At the ML-r2SCAN+rVV10 level, Ge2H6S (Pbcn, #60) shows a hole mass of 2.49 m_e.
At the ML-r2SCAN meta-GGA level, CaNiOTe (Cmc21, #36) shows a hole mass of 0.74 m_e.
At the ML-r2SCAN+rVV10 level, Ag4AlTe2I3 (P3) shows a hole mass of 1.17 m_e.
At the ML-r2SCAN+U+rVV10 level, Mo2OF8 (P1, #1) shows a hole mass of 10.5 m_e.